Surrogate-model predictions for known or invented materials.

crystal	space group	theory	heat capacity per unit mass at constant volume and 298 K [J g⁻¹ K⁻¹]
RhCN3F15	Cmmm, no. 65	ML-r2SCAN	0.803